formula & functional & remark & electron barrier [eV] \\
\hline
amorphous Nd0.6Ti0.4O1.7 on 4H-SiC & ML-r2SCAN with hybrid band edges & a learned potential made the glass; this method failed a lab check; 4f levels left out & 0.01 \\
film of amorphous Ta$_{0.6}$N$_{0.4}$O$_{2.1}$ on GaN & ML-r2SCAN with hybrid band edges & a learned potential made the glass; this method failed a lab check & 1.08 \\
amorphous Al0.6P0.4O1.16N0.5 on InP & ML-r2SCAN with hybrid band edges & a learned potential made the glass; this method failed a lab check & 3.58 \\
amorphous Lu0.6Zr0.4O1.24N0.31 on Si & ML-r2SCAN with hybrid band edges & a learned potential made the glass; this method failed a lab check & 1.32 \\
film of amorphous Sn$_{0.6}$Si$_{0.4}$O$_{1.22}$P$_{0.52}$ on 1L-MoS$_2$ & ML-r2SCAN with hybrid band edges & a learned potential made the glass; this method failed a lab check & 1.43 \\
film of amorphous Ta$_{0.6}$Mg$_{0.4}$O$_{1.9}$ on In$_2$AsP & ML-r2SCAN with hybrid band edges & a learned potential made the glass; this method failed a lab check & 2.71 \\
film of amorphous Sr$_{0.7}$Sb$_{0.3}$O$_{1.45}$ on 4H-SiC & ML-r2SCAN with hybrid band edges & a learned potential made the glass; this method failed a lab check & -0.60 \\
amorphous Si0.8B0.2O1.9 on monolayer MoTe2 & ML-r2SCAN with hybrid band edges & a learned potential made the glass; this method failed a lab check & 2.65 \\
amorphous Si0.8Sm0.2O1.9 on Si & ML-r2SCAN with hybrid band edges & a learned potential made the glass; this method failed a lab check; 4f levels left out & 2.54 \\
film of amorphous Tb$_2$O$_3$ on 1L-MoSe$_2$ & ML-r2SCAN with hybrid band edges & a learned potential made the glass; this method failed a lab check; 4f levels left out & 2.83 \\
film of amorphous Ge$_{0.7}$Zr$_{0.3}$O$_2$ on 1L-MoSe$_2$ & ML-r2SCAN with hybrid band edges & a learned potential made the glass; this method failed a lab check & 0.73 \\
film of amorphous Be$_{0.7}$Si$_{0.3}$O$_{1.3}$ on InAs & ML-r2SCAN with hybrid band edges & a learned potential made the glass; this method failed a lab check & 4.78 \\
film of amorphous La$_{0.6}$Al$_{0.4}$O$_{1.29}$N$_{0.14}$ on 4H-SiC & ML-r2SCAN with hybrid band edges & a learned potential made the glass; this method failed a lab check & 0.57 \\
film of amorphous Ta$_2$O$_5$ on Ge$_7$Sn & ML-r2SCAN with hybrid band edges & a learned potential made the glass; this method failed a lab check & 1.95 \\
film of amorphous Ge$_{0.8}$Ga$_{0.2}$O$_{1.1}$ on 1L-WSe$_2$ & ML-r2SCAN with hybrid band edges & a learned potential made the glass; this method failed a lab check & 0.06 \\
film of amorphous Zr$_{0.8}$Si$_{0.2}$O$_{1.2}$ on 1L-MoS$_2$ & ML-r2SCAN with hybrid band edges & a learned potential made the glass; this method failed a lab check & 2.14 \\
film of amorphous Zn$_{0.6}$Lu$_{0.4}$Se$_{0.73}$N$_{0.31}$ on InGaAs$_2$ & ML-r2SCAN with hybrid band edges & a learned potential made the glass; this method failed a lab check & 1.63 \\
amorphous P0.7Hf0.3O1.65 on 3C-SiC & ML-r2SCAN with hybrid band edges & a learned potential made the glass; this method failed a lab check & 3.48 \\
film of amorphous Al$_{0.9}$La$_{0.1}$O$_{1.5}$ on 1L-MoTe$_2$ & ML-r2SCAN with hybrid band edges & a learned potential made the glass; this method failed a lab check & 1.84 \\
film of amorphous Y$_{0.6}$Bi$_{0.4}$O$_{1.29}$N$_{0.14}$ on 1L-WS$_2$ & ML-r2SCAN with hybrid band edges & a learned potential made the glass; this method failed a lab check & 1.85 \\
amorphous Ti0.9La0.1O1.95 on GaN & ML-r2SCAN with hybrid band edges & a learned potential made the glass; this method failed a lab check & 0.70 \\
film of amorphous Y$_{0.6}$Zr$_{0.4}$O$_{1.7}$ on 1L-MoTe$_2$ & ML-r2SCAN with hybrid band edges & a learned potential made the glass; this method failed a lab check & 2.49 \\
amorphous Si0.9Ca0.1O1.9 on Ge & ML-r2SCAN with hybrid band edges & a learned potential made the glass; this method failed a lab check & 4.14 \\
amorphous Si0.7Y0.3O1.59N0.18 on monolayer WSe2 & ML-r2SCAN with hybrid band edges & a learned potential made the glass; this method failed a lab check & 1.97 \\
film of amorphous Sn$_{0.8}$Si$_{0.2}$O$_2$ on InGaAs$_2$ & ML-r2SCAN with hybrid band edges & a learned potential made the glass; this method failed a lab check & 0.06 \\
film of amorphous Al$_{0.5}$Si$_{0.5}$O$_{1.27}$N$_{0.32}$ on 4H-SiC & ML-r2SCAN with hybrid band edges & a learned potential made the glass; this method failed a lab check & 1.65 \\
film of amorphous Sn$_{0.7}$Nb$_{0.3}$S$_{2.15}$ on 1L-MoTe$_2$ & ML-r2SCAN with hybrid band edges & a learned potential made the glass; this method failed a lab check & 0.11 \\
amorphous Nb0.8Ho0.2O2.3 on SiGe & ML-r2SCAN with hybrid band edges & a learned potential made the glass; this method failed a lab check; 4f levels left out & 0.64 \\
film of amorphous Hf$_2$Sc$_2$O$_7$ on 1L-WS$_2$ & ML-r2SCAN with hybrid band edges & a learned potential made the glass; this method failed a lab check & 2.16 \\
film of amorphous Sc$_{0.8}$B$_{0.2}$O$_{1.5}$ on Ge & ML-r2SCAN with hybrid band edges & a learned potential made the glass; this method failed a lab check & 2.92 \\
film of amorphous Nd$_{0.9}$Sn$_{0.1}$O$_{1.76}$N$_{0.2}$ on 1L-WS$_2$ & ML-r2SCAN with hybrid band edges & a learned potential made the glass; this method failed a lab check; 4f levels left out & 2.68 \\
amorphous Si3Ga4 on 4H-SiC & ML-r2SCAN with hybrid band edges & a learned potential made the glass; this method failed a lab check & 0.12 \\